Machine-learning estimates, not calculations

Compound; Theory; Remark; Ideal work of separation [J m-2]
cubic ZnGa2O4(110) with a tetragonal Mo3B2(201) overlayer; ML-r2SCAN+rVV10; this method failed a lab check: work of separation; 2.15
orthorhombic GdAlO3(110) with an α-Ti3AlC2(0001) overlayer; ML-r2SCAN+rVV10; this method failed a lab check: work of separation; 2.58